Predictions of a model fitted to DFT for materials that may not exist (not first-principles results)

According to ML-r2SCAN, Ag5MnIn (P4/mmm) has a plasma energy ħω_p of 6.3 eV.
At the ML-r2SCAN level, TiFeInC (P-6m2) shows a plasma energy ħω_p of 2.7 eV.